Surrogate-model predictions for real and hypothetical materials (not simulated directly).

We ran ML-r²SCAN+rVV10 on C₁₆H₈F₄I₂N₂O₂ (space group P1̄) and found that its hole density of states mass is 6.5 m_e.